crystal & symmetry & system & method & surface energy [J m-2] \\
\hline
Ti3SnRu6Pt2 & Imma & (112) surface & ML-r²SCAN & 2.36 \\